Properties predicted by machine learning for real and hypothetical materials.

crystal; symmetry; system; theory; remark; result
PbSnO₃/PbHf₀.₂₅Sn₀.₇₅O₃ interface on BaZrO₃(001); -; -; an ML model of a dielectric-dependent hybrid + spin-orbit coupling; this method failed a lab check; valence-band offset (PbSnO₃ minus PbHf₀.₂₅Sn₀.₇₅O₃) 0.01 eV
Ga(010) bonded to ZrO2-terminated BaZrO₃(001) (cubic perovskite type); -; -; ML-r2SCAN+rVV10 with HSE06 band edges; -; n-type Schottky barrier 1.49 eV
amorphous Ta0.6Ge0.4O2.3 on monolayer MoS2; -; -; ML-r2SCAN with hybrid band edges; "a learned potential made the glass; this method failed a lab check"; ΔE_c (Ta₀.₆Ge₀.₄O₂.₃ relative to MoS₂) 1.30 eV
AlSb/Zn0.0625Cd0.25Mg0.6875Se on GaAs0.1875P0.8125(001); -; -; ML-HSE06 + spin-orbit coupling; this method failed a lab check; conduction-band offset (Zn₀.₀₆₂₅Cd₀.₂₅Mg₀.₆₈₇₅Se minus AlSb) 0.09 eV
Li4AgCrI8; Cmmm; -; ML-r2SCAN+U; -; effective mass of electrons 3.1 m_0
hexagonal Y₃Cr₂MoSe₉; P6₃mc, hexagonal; -; ML-r²SCAN; -; Drude plasma frequency 0.38 eV
YPO4; P21/c; (100) surface, from the bulk band edges; ML-r²SCAN; -; ionization potential 7.30 eV
tetragonal Cd₂SnSiAs₄; I-4, tetragonal; Co_{Si}; an ML model of the study of a defect (r2SCAN+rVV10, against HSE06's band edges); further charges may be stable; E_form (mid-gap Fermi level, growth conditions favoring the defect) 1.99 eV
rhombohedral Mg₂Ga₂Se₆; R-3, rhombohedral; neutral V_{Se}, Se-rich; ML-r2SCAN+rVV10; -; E_form 0.31 eV
trigonal MgRhF₆; P-31c, trigonal; -; ML-r²SCAN; -; hole mass 17.7 m_0
trigonal La₂O₃(0001)/orthorhombic MgTi₂O₅(001) junction; -; -; ML-r2SCAN+rVV10; this method failed a lab check; work of separation 1.53 J m-2
CoMn3O8; R-3m; -; ML-r2SCAN+U+rVV10; -; effective mass of electrons 1.99 m_0
triclinic CrCo₂Si₃AgPb₂O₁₂; P1, triclinic; neutral V_{O}, O-rich; ML-r2SCAN+U; -; E_form 4.26 eV
trigonal ordered Hg₀.₂Zn₀.₈Se; P3m1, trigonal; -; ML-r2SCAN+rVV10; -; Tr(κ_L)/3 of the isotopically pure material at 300 K (BTE, r2SCAN functional) 2.87 W/m-K
trigonal Ta₂C(0001)/orthorhombic LaAsTe(101) interface; -; -; ML-r2SCAN+rVV10 with HSE06 band edges; this method failed a lab check; n-type Schottky barrier 0.16 eV
triclinic Ge₁₁H₉B₃; P-1, triclinic; -; ML-r2SCAN+rVV10; -; hole mass 0.59 m_0
Li2YSiN3; C2/m; -; ML-r²SCAN; -; ΔE_f -1.24 eV/atom
amorphous B48K21Si18Al13 oxide; -; -; ML-r2SCAN+rVV10; a learned potential made the glass; E_form -2.70 eV/atom
1L-GaSe contacted by RuO₂(110); -; -; ML-r2SCAN+rVV10; -; work of adhesion W_adh for rigid separation 0.35 J m-2
R-3m RbTmO2(10-14) on Cmcm InI(010); -; -; ML-r2SCAN+rVV10; this method failed a lab check; work of separation 0.50 J m-2
monoclinic NaCa₂ScAs₂N₆; C2/m, monoclinic; -; ML-HSE06; -; estimated VBM–CBM gap 3.36 eV
a-Y₀.₈Ba₀.₂O₁.₄ gate dielectric on 4H-SiC; -; -; ML-r2SCAN with hybrid band edges; "a learned potential made the glass; this method failed a lab check"; ΔE_c (Y₀.₈Ba₀.₂O₁.₄ relative to 4H-SiC) -0.20 eV
ErSb on 3C-SiC(110); -; -; ML-r2SCAN with HSE06 band edges; "this method failed a lab check; 4f levels left out"; n-type Schottky barrier 0.65 eV
amorphous Si₂₂.₃Ta₆.₂Mg₅.₈O₆₅.₈; -; -; an ML model of a learned potential; -; ρ_mass 3.32 g cm⁻³